Machine-learning estimates, not calculations

## Nb5Si3(100) grown on Cu(100)
estimated r2SCAN+rVV10 results
work of interfacial separation: 3.6 J m-2

## Zr3Al3C5(0001) grown on AlB2(0001)
estimated r2SCAN+rVV10 results
work of interfacial separation: 2.8 J m-2

## TiN(001) on N-ended MoN(11−20) (δ-MoN structure)
estimated r2SCAN+rVV10 results
remark: this method has passed no lab check, and failed one on pairs that react
work of separation (WoS): 1.6 J m-2

## CuZn(110) on Hf-ended SrHfO3(101)
estimated r2SCAN+rVV10 results
remark: this method failed a lab check: a work of adhesion's change between two substrates
work of separation (WoS): 1.1 J m-2

## TiGa3(112) grown on MoP2(010)
estimated r2SCAN+rVV10 results
work of interfacial separation: 1.9 J m-2

## PdTe(0001) grown on MgF2(100)
estimated r2SCAN+rVV10 results
remark: this method failed a lab check: work of separation
work of interfacial separation: 0.2 J m-2

## RuAl(100) grown on LaRu2(100)
estimated r2SCAN+rVV10 results
work of interfacial separation: 4.9 J m-2

## Pt(110) grown on NbAs(101)
estimated r2SCAN+rVV10 results
work of interfacial separation: 3.9 J m-2

## hexagonal Co(10-10) grown on Ti4O5(101)
estimated r2SCAN+rVV10 results
work of interfacial separation: 4.2 J m-2

## Fm-3m HfB12(110) on F-43m NbRuSb(110)
estimated r2SCAN+rVV10 results
remark: this method failed a lab check: work of separation
work of interfacial separation: 3.6 J m-2

## CuAu(110) grown on ZrGeO4(112)
estimated r2SCAN+rVV10 results
remark: this method failed a lab check: work of separation
work of interfacial separation: 1.3 J m-2

## KNdS2(0001) grown on KLaTe2(0001)
estimated r2SCAN+rVV10 results
work of interfacial separation: 0.8 J m-2

## Co2FeAl(111) grown on VP(10-10)
estimated r2SCAN+rVV10 results
work of interfacial separation: 3.8 J m-2

## Pm-3m YPt3(100) on Pnma NiSi(111)
estimated r2SCAN+rVV10 results
work of interfacial separation: 4.3 J m-2

## VTc(111) grown on Si(111)
estimated r2SCAN+rVV10 results
remark: this method failed a lab check: work of separation
work of interfacial separation: 4.6 J m-2

## B(11-20) grown on Ca3SnO(100)
estimated r2SCAN+rVV10 results
work of interfacial separation: 1.3 J m-2

## CuZn(110) on SrVO3(110) (cubic perovskite structure)
estimated r2SCAN+rVV10 results
remark: this method has passed no lab check, and failed one on pairs that react
work of separation (WoS): 0.9 J m-2

## Ni(111) on CoSi(001)
estimated r2SCAN+rVV10 results
remark: this method has passed no lab check, and failed one on pairs that react
work of separation (WoS): 4 J m-2

## Pd(001) on corundum-structured In2O3(0001)
estimated r2SCAN+rVV10 results
remark: this method failed a lab check: a work of adhesion's change between two substrates
work of separation (WoS): 1.6 J m-2

## CoSn2(101) grown on AgCd2GaS4(010)
estimated r2SCAN+rVV10 results
remark: this method failed a lab check: work of separation
work of interfacial separation: 0.7 J m-2

## LaCuO3(10-14) grown on Pt(110)
estimated r2SCAN+rVV10 results
work of interfacial separation: 2.4 J m-2

## La2Zr2O7(110) grown on Na3OCl(110)
estimated r2SCAN+rVV10 results
work of interfacial separation: 0.9 J m-2

## YPt2(111) grown on rhombohedral Al2O3(0001)
estimated r2SCAN+rVV10 results
remark: this method failed a lab check: work of separation
work of interfacial separation: 2.7 J m-2

## Au(111) grown on NiSb(10-10)
estimated r2SCAN+rVV10 results
work of interfacial separation: 1.6 J m-2

## F-43m BP(110) on Pnma MoO3(100)
estimated r2SCAN+rVV10 results
work of interfacial separation: 1.2 J m-2

## Fm-3m TiN(100) on P63/mmc Ho(10-11)
estimated r2SCAN+rVV10 results
work of interfacial separation: 2.2 J m-2

## Cs2GeF6(110) grown on BeS(110)
estimated r2SCAN+rVV10 results
work of interfacial separation: 0.3 J m-2

## Pm-3m SrTl(111) on Pm-3n V3Sn(100)
estimated r2SCAN+rVV10 results
work of interfacial separation: 1.9 J m-2

## TiAl(101) grown on BaAg2(011)
estimated r2SCAN+rVV10 results
work of interfacial separation: 1.7 J m-2

## SrSn(010) grown on ZrTe2(0001)
estimated r2SCAN+rVV10 results
work of interfacial separation: 0.9 J m-2

## Mo3B2(100) grown on AlB2(10-12)
estimated r2SCAN+rVV10 results
work of interfacial separation: 4.7 J m-2

## P-6m2 WN(0001) on Fm-3m LaH2(111)
estimated r2SCAN+rVV10 results
work of interfacial separation: 4.3 J m-2